Machine-learning estimates (not simulated directly).

According to an ML model of a learned potential, amorphous O64Mg27Se9 oxide has a mass per unit volume of 3.4 g/cm3.
According to ML-DFT-r2SCAN, Ir3 P1 Si2(0001) (space group P-3m1) has a WF of 5.3 eV.
According to ML-r2SCAN+rVV10, Bi8 Te9(10-11) (space group R-3m) has a specific surface energy of 0.5 J m-2.
At the ML-r2SCAN+U level, the (100) surface of C12H20CoN2O12 (space group P-1) shows an ionisation energy of 5.6 eV.
At the ML-r2SCAN with HSE06 band edges level, the point defect Al(Mn) in zinc-blende MnO (remark: further charges may be stable) shows a (+/0) defect level above the top of the valence band of 2.2 eV.
According to ML-DFT-r2SCAN, O8 P2 S1 (space group Cm) has an electronic part of the relative permittivity at the r²SCAN level of 2.5.
At the ML-DFT-r2SCAN level, C3 Hf4 Sc3 Zr2 (space group C2/c) shows a Drude plasma frequency of 2.1 eV.
At the ML-DFT-r2SCAN level, Ni2 Y3 (space group I4/mmm) shows a formation energy from the elements of -0.2 eV atom⁻¹.
According to ML-DFT-r2SCAN, Ge2 N7 U2 (space group Fd-3m) has a Drude plasma frequency of 1.2 eV.
According to ML-HSE06+SOC, Al0.6875Ga0.3125As/In0.1875Al0.25Ga0.5625P on GaSb(001) (remark: this method failed a lab check) has a VBO (Al₀.₆₈₇₅Ga₀.₃₁₂₅As − In₀.₁₈₇₅Al₀.₂₅Ga₀.₅₆₂₅P) of 0.0 eV.
At the ML-DFT-HSE06 level, Cd1 K2 Na2 P2 (space group R-3m) shows an ion-clamped dielectric constant of 4.7.
According to ML-DFT-r2SCAN, non-crystalline AlSiON (24.9 at.% Al, 14.6 at.% Si, 48.4 at.% O and 12.1 at.% N) (remark: a learned potential made the glass) has a total dielectric constant (electronic + ionic) of 8.
At the ML-r2SCAN+U level, Mn1 O5 V2(010) (space group Cmcm) shows an ionisation energy of 6.2 eV.
At the ML-r2SCAN+rVV10 level, titanium dioxide (110) [P4₂/mnm] grown on iron trigallide (101) (remark: this method failed a lab check) shows a work of separation (WoS) of 1.2 J m-2.
According to ML-DFT-r2SCAN, Cu and Pt on each other's sites in Ba3 Cu2 O10 Pt1 Y2 (space group C2/m) (charge: 0) has an antisite pair formation energy (nearby sites) of 1.3 eV.
At the ML-r2SCAN+rVV10 level, As1 C4 Th8 Zn3 (space group Immm) shows a formation energy from the elements of -0.5 eV atom⁻¹.